Neural-network predictions for materials that may not exist:

We ran ML-r2SCAN+rVV10 on bilayer SiP2S6 (remark: this method failed a lab check) and found that its reversible work of separation per unit interface area is 0.26 J/m^2.

We ran ML-r2SCAN+rVV10 with HSE06 band edges on monolayer WSSe (S side down) on Mg(10-10) (remark: this method failed a lab check) and found that its barrier height Φ_Bn is 0.3 eV.

We ran ML-HSE06 on a Ca vacancy defect in AgCa2GaO4 (space group I-42m) (remark: further charges may be stable) and found that its charge-state transition level (0/−) referenced to the VBM is 0.7 eV.

When Al4TiO8 (space group I-4m2) is calculated with ML-r2SCAN+rVV10, the shear modulus G is 101 GPa.

We ran ML-r2SCAN+U on Y3VO5(OH)3 (space group P2_1/m) and found that its shear modulus G is 58 GPa.

When La4Te2S3 (space group Cmce) is calculated with ML-r2SCAN+rVV10, the predicted band gap is 0.0 eV.

We ran ML-r2SCAN on BaCuVS3 (space group Cmcm) and found that its bulk modulus is 66 GPa.

When InGeSe (space group R-3m) is calculated with ML-r2SCAN, the static relative permittivity is 12.

When the Fe3Si/Si (111) contact, with interfacial Se is calculated with ML-r2SCAN, the specific interface energy γ_i is 1.5 J/m^2.

We ran ML-r2SCAN on SrP2TeO8 (space group P2_1/c) (remark: without LO-TO splitting) and found that its highest-frequency Γ mode without LO–TO splitting is 1232 cm-1.

When SiS2 (010) (Ibam) on top of Gd3BiO3 (100) (C2/m), fit 2 is calculated with ML-r2SCAN+rVV10 with HSE06 band edges (remark: 4f levels left out), the hole barrier from SiS2 into Gd3BiO3 is -3.8 eV.

When Ta2MoN5 (space group P21/c) is calculated with ML-PBEsol, the bulk modulus is 295 GPa.

When the interface of GaAs1−xSbx (x = 0.75) with InxGa1−xSb (x = 0.1875), coherently strained to (001)-oriented AlAs is calculated with ML-HSE06 + spin-orbit coupling (remark: this method failed a lab check), the hole barrier from GaAs0.25Sb0.75 into In0.1875Ga0.8125Sb is -0.3 eV.

We ran ML-r2SCAN on RbTl3Sn (space group Cmcm) and found that its predicted band gap is 0.0 eV.

We ran ML-HSE06 + spin-orbit coupling on InAs0.3125P0.6875/InAs0.5Sb0.5 on InAs0.625P0.375(001) (remark: this method failed a lab check) and found that its electron barrier from InAs0.3125P0.6875 into InAs0.5Sb0.5 is 0.0 eV.

We ran ML-r2SCAN on PrAuSn (space group P6_3/mmc) (remark: 4f levels left out) and found that its predicted band gap is 0.0 eV.

When the (0001) surface of LaCo2Al9 (space group R-3) is calculated with ML-r2SCAN, the workfunction is 3.8 eV.

When a (111)-oriented surface of Th3FeTe2 (space group Cmcm) is calculated with ML-r2SCAN+rVV10, the workfunction is 3.2 eV.

We ran ML-HSE06 on Ag3La3Te2O12 (space group Ia-3d) and found that its predicted band gap is 2.8 eV.

When the SiO2–AuRu interface is calculated with ML-r2SCAN (remark: a learned potential made the glass; this method failed a lab check), the Φ_m,eff is 4.6 eV.

When the C–N antisite pair in Si2(CN2)N2 (space group P-3m1) (charge: 0) is calculated with ML-r2SCAN, the formation energy of a close antisite pair is 2.7 eV.

When Zn4Al2(HfO3)(OH)12·5H2O (space group P1) is calculated with ML-HSE06, the predicted band gap is 5.4 eV.

We ran ML-r2SCAN on a (-111)-oriented surface of Y7ZrSi8O28 (space group P1) (from the bulk band edges) and found that its ionization potential is 3.5 eV.

When amorphous ZrO2–Ta2O5 (90.1 mol% ZrO2, 9.9 mol% Ta2O5) is calculated with ML-r2SCAN with HSE06's shift (remark: a learned potential made the glass; this method failed a lab check), the predicted Tauc band gap is 4.9 eV.